| Compound | Space group | System | Functional | Remark | (1-/0) acceptor level below the conduction band [eV] |
|---|---|---|---|---|---|
| CaMg3SiN4 | I41/a, tetragonal | point defect Sb_{N} | ML-r²SCAN with HSE06 band edges | further charges may be stable | 0.57 |
| KBaYSi2O7 | P21/c | F on O's site | ML-hybrid DFT (HSE06) | further charges may be stable | 0.87 |
| SnPS3F | P21/c | interstitial Sn | ML-hybrid DFT (HSE06) | further charges may be stable | 0.91 |
| silver indium aluminum selenide (Ag2InAlSe4) | I-4, tetragonal | point defect Cr_{Ag} | ML-hybrid DFT (HSE06) | further charges may be stable | 0.01 |